# Approximate values from a learned model (not first-principles results)

ML-r2SCAN+rVV10 with HSE06 band edges gives the TbMg(110) (Pm$\bar{3}$m)/TiO$_{2}$(100) (P4$_{2}$/mnm) contact (remark: this method failed a lab check; 4f levels left out) an electron barrier of 0.5 eV.
ML-r2SCAN predicts that SrZn2TeO6 in P21/c has a hole mass of 6 m_e.